Rough figures, taken from calculations and perturbed at random

Within approximate hybrid DFT (HSE06), F on O's site next to Zr on Sc's site in cubic Sc2O3 [Ia-3] is found to have an association energy (positive means attraction) for F(O)⁺ + Zr(Sc)⁺ → (F(O)–Zr(Sc))²⁺ of -0.72 eV.

Within approximate hybrid DFT (HSE06), a substitutional oxygen dopant next to a substitutional boron dopant in diamond (C) is found to have an association energy (positive means attraction) for B(C)⁻ + O(C)²⁺ → (B(C)–O(C))⁺ of 3.34 eV.

Cadmium replacing gallium next to carbon replacing nitrogen in GaN was studied in approximate hybrid DFT (HSE06), where its (2+/-) CTL above the VBM equals 1.1 eV.

Within approximate hybrid DFT (HSE06), zirconium replacing lanthanum next to nitrogen replacing oxygen in hexagonal La2O3 [P-3m1] (remark: the host may rearrange around N_O–Zr_La(+6); N_O–Zr_La(+6) may not be converged; the host may rearrange around N_O–Zr_La(+5); N_O–Zr_La(+5) may not be converged) is found to have a (6+/5+) CTL above the VBM of 1.04 eV.

A silicon-on-nitrogen antisite next to boron replacing silicon in beta-Si3N4 was studied in approximate hybrid DFT (HSE06) (remark: B_Si–Si_N can rearrange into a lower defect), where its (2+/+) CTL above the VBM equals 1.62 eV.

Hafnium replacing yttrium next to hafnium replacing yttrium in cubic Y2O3 [Ia-3] was studied in approximate hybrid DFT (HSE06), where its association energy (positive means attraction) for Hf(Y)⁻ + Hf(Y)⁰ → (Hf(Y)–Hf(Y))⁻ equals 0.16 eV.

Interstitial H next to interstitial O in HfO2 [Pca21] was studied in approximate hybrid DFT (HSE06), where its association energy (positive means attraction) for E_F = E_v + E_g/2 equals 0.55 eV.

Within approximate hybrid DFT (HSE06), scandium replacing titanium next to lanthanum replacing strontium in tetragonal SrTiO3 (remark: sensitive to the host's soft mode; the perfect host can distort, which the reference lacks) is found to have an association energy (positive means attraction) for E_F = E_v + E_g/2 of -0.38 eV.

Hafnium replacing aluminum next to calcium replacing aluminum in AlN was studied in approximate hybrid DFT (HSE06), where its (2+/+) CTL above the VBM equals 0.27 eV.

A missing arsenic atom next to sulfur replacing arsenic in GaAs was studied in approximate hybrid DFT (HSE06) (remark: the host may rearrange around S_As–v_As(0); S_As–v_As can rearrange into a lower defect; v_As can rearrange into a lower defect), where its association energy (positive means attraction) for S(As)⁺ + v(As)⁻ → (S(As)–v(As))⁰ equals 1 eV.

N on P's site next to S on P's site in zinc-blende GaP [F-43m] was studied in approximate hybrid DFT (HSE06) (remark: the host may rearrange around N_P–S_P(-1)), where its association energy (positive means attraction) for N(P)⁰ + S(P)⁺ + 2 e⁻ → (N(P)–S(P))⁻ equals 0.69 eV.

Within approximate DFT (r2SCAN), the tin–vacancy pair moving on the titanium sublattice in rutile TiO2 [P42/mnm] (q = -4) is found to have a migration energy along [0 0 1] of 2.12 eV.

Within approximate hybrid DFT (HSE06), Ga on Zr's site next to interstitial F in monoclinic ZrO2 [P21/c] (remark: F_i can rearrange into a lower defect) is found to have an association energy (positive means attraction) for E_F = E_v + E_g/2 of 0.22 eV.

Within approximate hybrid DFT (HSE06), a missing carbon atom next to phosphorus replacing silicon in 3C-SiC is found to have an association energy (positive means attraction) for P(Si)⁺ + v(C)²⁺ → (P(Si)–v(C))³⁺ of -0.7 eV.

Within approximate hybrid DFT (HSE06), a vacancy of Si next to interstitial F in diamond cubic Si [Fd-3m] is found to have an association energy (positive means attraction) for neutral pair from neutral constituents of 2.89 eV.

An interstitial hydrogen atom next to boron replacing magnesium in MgO was studied in approximate hybrid DFT (HSE06), where its association energy (positive means attraction) for E_F = E_v + E_g/2 equals 1.48 eV.

Hydrogen hopping between interstitial positions in ordered zinc-blende Si0.5Ge0.5 [F-43m] (q = +1) was studied in approximate DFT (r2SCAN), where its energy barrier for three-dimensional migration equals 0.51 eV.

Rhenium replacing tungsten next to carbon replacing sulfur in tungstenite (WS2) [P63/mmc] was studied in approximate hybrid DFT (HSE06) (remark: at or just beyond a band edge in HSE06), where its (+/0) CTL above the VBM equals 0.57 eV.

Helium hopping between interstitial positions in zinc-blende ZnS [F-43m] (q = 0) was studied in approximate hybrid DFT (HSE06), where its energy barrier for three-dimensional migration equals 1 eV.

Within approximate DFT (r2SCAN), the silicon–vacancy pair moving on the yttrium sublattice in rhombohedral YOF [R-3m] (q = -2) is found to have a migration barrier in the (0 0 1) plane of 3.13 eV.

Within approximate hybrid DFT (HSE06), a missing zinc atom next to lithium replacing zinc in ZnSe (remark: Li_Zn–v_Zn can rearrange into a lower defect) is found to have a (0/-) CTL below the CBM of 2.48 eV.

Copper hopping between interstitial positions in hexagonal BN [P63/mmc] (q = 0, unpaired electrons: 1) was studied in approximate DFT (r2SCAN), where its migration barrier in the (0 0 1) plane equals 0.08 eV.

Gallium replacing hafnium next to gallium replacing hafnium in monoclinic ordered Hf0.5Zr0.5O2 [Pc] (an ordered alloy) was studied in approximate hybrid DFT (HSE06) (remark: the host may rearrange around Ga_Hf–Ga_Hf(0)), where its (0/2-) CTL above the VBM equals 1.17 eV.

Within approximate hybrid DFT (HSE06), F on O's site next to F on O's site in θ-Al2O3 [C2/m] is found to have an association energy (positive means attraction) for F(O)⁻ + F(O)⁺ → (F(O)–F(O))⁰ of 1.11 eV.